Within ML-r2SCAN+rVV10, amorphous Nb0.04Te0.28Se0.68 (remark: a learned potential made the glass) is found to have a Young's modulus of 15.4 GPa.